ML-r2SCAN meta-GGA gives trigonal BaNiCuP2 [P31m, trigonal] a spin-orbit-corrected formation energy per atom of -0.69 eV per atom.
ML-r2SCAN+rVV10 predicts that monoclinic TlBrCl [Pm, monoclinic] has a spin-orbit-corrected formation energy per atom of -0.81 eV per atom.